Approximate values from a learned model for real and hypothetical materials (not simulated directly):

Within ML-r²SCAN, Sr3GaAl in Pmmn is found to have a formation energy of -0.27 eV/atom.